Surrogate-model predictions for materials that may not exist:

According to ML-r2SCAN+rVV10, CaY2Ag4Te8 (P-1) has an imaginary dielectric function ε2 (interband only) at 1.5 eV of 4.56.
According to ML-r2SCAN meta-GGA, Hf2Rh6H (Fm-3m) has an imaginary dielectric function ε2 (interband only) at 1.5 eV of 23.4.
At the ML-r2SCAN meta-GGA level, Ni3RhGa4 (Pm) shows an imaginary dielectric function ε2 (interband only) at 1.5 eV of 21.5.
According to ML-r2SCAN meta-GGA, HfZr3W8 (R3m) has an imaginary dielectric function ε2 (interband only) at 1.5 eV of 33.6.
At the ML-r2SCAN meta-GGA level, BaCa2Mg4Zr2Au3 (Amm2) shows an imaginary dielectric function ε2 (interband only) at 1.5 eV of 22.4.
According to ML-r2SCAN meta-GGA, La6Zr2Zn3SnSb12Pt9 (P4mm) has an imaginary dielectric function ε2 (interband only) at 1.5 eV of 21.8.
According to ML-r2SCAN meta-GGA, Y2PdZn16 (R3m) has an imaginary dielectric function ε2 (interband only) at 1.5 eV of 23.1.
At the ML-r2SCAN meta-GGA level, CoRhPt (I4mm) shows an imaginary dielectric function ε2 (interband only) at 1.5 eV of 39.0.
According to ML-r2SCAN meta-GGA, Dy3ScPt2Ga3 (P-62m) has an imaginary dielectric function ε2 (interband only) at 1.5 eV of 29.4.
According to ML-r2SCAN meta-GGA, Ca2Pt3ZrSi4 (P-4m2) has an imaginary dielectric function ε2 (interband only) at 1.5 eV of 20.9.
At the ML-r2SCAN meta-GGA level, YAsTe (P4/nmm) shows an imaginary dielectric function ε2 (interband only) at 1.5 eV of 5.88.
According to ML-r2SCAN meta-GGA, ZnRhPdGe (F-43m) has an imaginary dielectric function ε2 (interband only) at 1.5 eV of 8.4.